Estimates for ideal, clean interfaces

Calculations on ScSe(100) [Fm-3m] on HfTe3(001) [P21/m] with ML-r2SCAN+rVV10 yield a work per unit area to separate the interface into two free surfaces of 1.2 J/m².